Properties predicted by machine learning (not simulated directly).

With ML-HSE06, we obtain for RbNpS2 (R-3m) a predicted E_gap of 1.27 eV.
With ML-HSE06+D3, we obtain for Ga5BiSb4 (No. 160) a predicted E_gap of 0.19 eV.
With ML-G0W0 with spin-orbit coupling, we obtain for ScBi3As12Se24 (No. 4) a predicted E_gap of 1.31 eV.
With ML-HSE06, we obtain for ordered LiAl0.5Ga0.5FeF6 (No. 8) a predicted E_gap of 3.72 eV.